Compound & Symmetry & Theory & Remark & Result \\
\hline
Sr₈Sb₂Te₂AsN & P4mm, #99 & ML-r²SCAN+rVV10 shifted to the HSE06 gap & - & refractive index at 589 nm 3.1 \\
CaLuAu₂Sb₂ & P6₃/mmc, #194 & ML-r²SCAN & - & Young's modulus 73 GPa \\
amorphous Fe48C40Nb12 & - & ML-r²SCAN & a learned potential made the glass & mean coordination number ⟨r⟩ 10 \\
Sc₂Al₄Zn₈InPd₃ & P6̄, #174 & ML-r²SCAN & - & calculated density 6.7 g cm⁻³ \\
La₃Al₂S₁₀ & C2/m, #12 & ML-r²SCAN+U & - & universal anisotropy 1.1 \\
Pt3ZnIn3 & Cmc21 & ML-r²SCAN & - & imaginary dielectric function ε_2 (interband only) at 1.5 eV 19 \\
BaCdTe₂ & R3̄m, #166 & ML-r²SCAN+rVV10 & - & specific heat c_v at 298 K 0.19 J g⁻¹ K⁻¹ \\
TaHfGa₄ & F4̄3m, #216 & ML-r²SCAN & - & transverse wave speed c_T 2.7 km/s \\